| formula | method | valence offset (film less substrate) [eV] |
|---|---|---|
| Cmce Bi2TeO6(110) covered by Pnma SrCaGe(001) | ML-r²SCAN+rVV10 with HSE06 band edges | 2.8 |